Estimates from a network trained on simulations for possibly hypothetical materials (not first-principles results):

With ML-r2SCAN+U, we obtain for monoclinic Bi2NiPtO8 (P2/m) a formation enthalpy of -0.98 eV per atom.

Calculations on monoclinic HgTl2Br2 (P2_1/m) with ML-r2SCAN+rVV10 yield a formation enthalpy of -0.64 eV per atom.

Calculations on hexagonal ScZrS3 (P-6c2) with ML-DFT-r2SCAN yield a formation enthalpy of -1.96 eV per atom.

With ML-DFT-r2SCAN, we obtain for tetragonal Pd2AuGa (P4/mbm) a formation enthalpy of -0.45 eV per atom.

With ML-r2SCAN+rVV10, we obtain for H14C11NO3F (C2) a formation enthalpy of -0.33 eV per atom.

With ML-r2SCAN+U, we obtain for orthorhombic CrFe4CuAgO8 (Pna2_1) a formation enthalpy of -1.47 eV per atom.

With ML-DFT-r2SCAN, we obtain for tetragonal Bi31NiO32V16 (P4mm) a formation enthalpy of -1.37 eV per atom.

Calculations on triclinic HgMg15Si8O32 (P1) with ML-r2SCANh yield a formation enthalpy of -2.94 eV per atom.